Machine-learning estimates, not calculations

Compound & Theory & Remark & Result \\
\hline
P63mc CdSe(11-20) on Fm-3m Cs2PtCl6(100) & estimated r2SCAN+rVV10 & - & interface separation energy 0.19 J/m2 \\
orthorhombic CuSe$_2$(010)/monoclinic HfSe$_3$(10$\bar{1}$) interface & estimated r2SCAN+rVV10 & this method failed a lab check: work of separation & interface separation energy 0.44 J/m2 \\
hexagonal Zr$_5$Al$_3$C(0001)/hexagonal Zr(0001) interface & estimated r2SCAN+rVV10 & - & interface separation energy 3.69 J/m2 \\
hexagonal Co(10$\bar{1}$1)/orthorhombic CuSbS$_2$(001) interface & estimated r2SCAN+rVV10 & this method failed a lab check: work of separation & interface separation energy 2.35 J/m2 \\
monoclinic TiO(001)/orthorhombic Sr$_2$Ge(010) interface & estimated r2SCAN+rVV10 & this method failed a lab check: work of separation & interface separation energy 1.51 J/m2 \\
hexagonal MgB$_2$(10$\bar{1}$1)/hexagonal NbN(10$\bar{1}$0) interface & estimated r2SCAN+rVV10 & - & interface separation energy 2.41 J/m2 \\
cubic NbN(100)/tetragonal Mo$_3$B$_2$(100) interface & estimated r2SCAN+rVV10 & - & interface separation energy 4.56 J/m2 \\
cubic YPt$_3$(100)/tetragonal HfH$_2$(101) interface & estimated r2SCAN+rVV10 & - & interface separation energy 4.13 J/m2 \\
hexagonal TaGe$_2$(10$\bar{1}$0)/cubic PrPt$_2$(110) interface & estimated r2SCAN+rVV10 & - & interface separation energy 3.25 J/m2 \\
Zr(0001) on Ti-ended Ti3SiC2(0001) (312 MAX structure) & estimated r2SCAN+rVV10 & this method has passed no lab check, and failed one on pairs that react & work of interfacial separation per unit area 3.93 J/m2 \\
hexagonal Zr$_3$Al$_3$C$_5$(0001)/cubic LaS(100) interface & estimated r2SCAN+rVV10 & - & interface separation energy 1.6 J/m2 \\
orthorhombic Co$_2$Si(100)/tetragonal CaMoO$_4$(112) interface & estimated r2SCAN+rVV10 & this method failed a lab check: work of separation & interface separation energy 1.48 J/m2 \\
tetragonal TiAl(101)/orthorhombic Co$_2$Si(101) interface & estimated r2SCAN+rVV10 & - & interface separation energy 4.6 J/m2 \\
orthorhombic AlGaN$_2$(010) [wurtzite (10-10)]/cubic C(111) interface & estimated r2SCAN+rVV10 & - & interface separation energy 3.67 J/m2 \\
cubic Cu(110)/tetragonal Hf$_3$Si$_2$(110) interface & estimated r2SCAN+rVV10 & - & interface separation energy 4.11 J/m2 \\
orthorhombic CaBr$_2$(010)/cubic SnF$_3$(100) interface & estimated r2SCAN+rVV10 & - & interface separation energy 0.44 J/m2 \\
Cmcm YGe(010) on I-42d CdSnAs2(110) & estimated r2SCAN+rVV10 & this method failed a lab check: work of separation & interface separation energy 1.56 J/m2 \\
Pm-3m Sr3SnO(110) on Im-3m Li(110) & estimated r2SCAN+rVV10 & - & interface separation energy 0.88 J/m2 \\
cubic BaMoO$_3$(111)/tetragonal In(101) interface & estimated r2SCAN+rVV10 & - & interface separation energy 1.91 J/m2 \\
P6/mmm SrPd5(0001) on P63/mmc Ho(0001) & estimated r2SCAN+rVV10 & - & interface separation energy 4.52 J/m2 \\
orthorhombic Ti$_3$B$_4$(001)/orthorhombic Rb$_2$PtS$_2$(001) interface & estimated r2SCAN+rVV10 & this method failed a lab check: work of separation & interface separation energy 0.28 J/m2 \\
hexagonal Ti$_5$Si$_3$(10$\bar{1}$0)/cubic ErMg(110) interface & estimated r2SCAN+rVV10 & - & interface separation energy 2.98 J/m2 \\
Cr(110)/fluorite-type CeO$_2$(110) & estimated r2SCAN+rVV10 & this method failed a lab check: a work of adhesion's change between two substrates & work of interfacial separation per unit area 2.74 J/m2 \\
La(001)/N-terminated TaN(10$\bar{1}$2) (tungsten carbide type) & estimated r2SCAN+rVV10 & this method has passed no lab check, and failed one on pairs that react & work of interfacial separation per unit area 3.27 J/m2 \\